{"compound": "Zn3SrSe4", "space_group": "P-43m", "system": "Zn-site Pd", "method": "ML-r2SCAN with HSE06 band edges", "remark": "further charges may be stable", "transition level above valence band (+1/0) [eV]": 0.4}
{"compound": "SrHfO3", "space_group": "Pnma", "system": "Sr-site Ho", "method": "ML-HSE06", "remark": "further charges may be stable; 4f levels left out", "transition level above valence band (+1/0) [eV]": 5.8}
{"compound": "Be2Ge2AsP3", "space_group": "C2", "system": "As-site Si", "method": "ML-HSE06", "remark": "further charges may be stable", "transition level above valence band (+1/0) [eV]": 0.0}
{"compound": "CdSe", "space_group": "F-43m", "system": "Se-site N", "method": "ML-r2SCAN+rVV10 with HSE06 band edges", "remark": "further charges may be stable", "transition level above valence band (+1/0) [eV]": 0.0}
{"compound": "Zn2Cd3Se5", "space_group": "I-4m2", "system": "Zn-site Fe", "method": "ML-r2SCAN+rVV10 with HSE06 band edges", "remark": "further charges may be stable", "transition level above valence band (+1/0) [eV]": 0.6}
{"compound": "Sc2W3O12", "space_group": "Pbcn", "system": "Cr on Sc's site", "method": "ML-HSE06", "remark": "further charges may be stable", "transition level above valence band (+1/0) [eV]": 1.4}
{"compound": "InP", "space_group": "F-43m", "system": "O on P's site", "method": "ML-DD-RSH-CAM", "remark": "further charges may be stable", "transition level above valence band (+1/0) [eV]": 1.1}
{"compound": "Ag2InGaO4", "space_group": "P-3m1", "system": "Ag-site Sr", "method": "ML-HSE06", "remark": "further charges may be stable", "transition level above valence band (+1/0) [eV]": 1.7}
{"compound": "Ca4Te3S", "space_group": "Pmn21", "system": "S antisite on the Ca site", "method": "ML-DD-RSH-CAM", "remark": "further charges may be stable", "transition level above valence band (+1/0) [eV]": 1.1}
{"compound": "LiLaS2", "space_group": "R-3m", "system": "Li vacancy", "method": "ML-r2SCAN+rVV10 with HSE06 band edges", "remark": "further charges may be stable", "transition level above valence band (+1/0) [eV]": 0.5}
{"compound": "In7GaP8", "space_group": "F-43m", "system": "P self-interstitial", "method": "ML-HSE06", "remark": "further charges may be stable", "transition level above valence band (+1/0) [eV]": 0.8}
{"compound": "Ge5Si11", "space_group": "P1", "system": "Ge-site N", "method": "ML-DD-RSH-CAM", "remark": "further charges may be stable", "transition level above valence band (+1/0) [eV]": 0.1}